# Machine-learning estimates for known or invented materials (not simulated directly)

Si3Sn4GeTe4S12 [C2/c] was studied in ML-HSE06, where its estimated spin-orbit-corrected direct band-gap energy equals 1.82 eV.